Machine-learning estimates, not calculations

ML-r²SCAN+rVV10 run on Fd-3m NdPt2(100) on I4/mmm NbPd3(001) finished: ideal work of separation (W_sep) = 4.1 J m-2
ML-r²SCAN+rVV10 run on Zr(0001)/rock salt-structured HfC(110) (remark: this method has passed no lab check, and failed one on pairs that react) finished: separation work = 4.8 J m-2
ML-r²SCAN+rVV10 run on PdGe(111) on a RuAl(110) substrate finished: ideal work of separation (W_sep) = 3.4 J m-2
ML-r²SCAN+rVV10 run on P-31c Ti3O(10-11) on P63/mmc Ti2AlN(0001) finished: ideal work of separation (W_sep) = 3.8 J m-2
ML-r²SCAN+rVV10 run on Sr(001)/TaN(11−20) (ε-TaN type) (remark: this method has passed no lab check, and failed one on pairs that react) finished: separation work = 1.9 J m-2
ML-r²SCAN+rVV10 run on BAs(111)B on a ZrCl2(0001) substrate finished: ideal work of separation (W_sep) = 0.3 J m-2
ML-r²SCAN+rVV10 run on Fm-3m Au(111) on I4/mmm Gd2BiO2(103) finished: ideal work of separation (W_sep) = 1.4 J m-2
ML-r²SCAN+rVV10 run on CoSi2(110) on an YFeO3(100) substrate (remark: this method failed a lab check: work of separation) finished: ideal work of separation (W_sep) = 2.2 J m-2